{"formula": "Sr2VO3(AsO4)", "sg": "#8", "xc": "ML-r²SCAN", "estimated slope of Eg versus the natural logarithm of volume [eV]": -1.18}
{"formula": "Ni2Ti3O8", "sg": "#12", "xc": "ML-r²SCAN", "estimated slope of Eg versus the natural logarithm of volume [eV]": 1.46}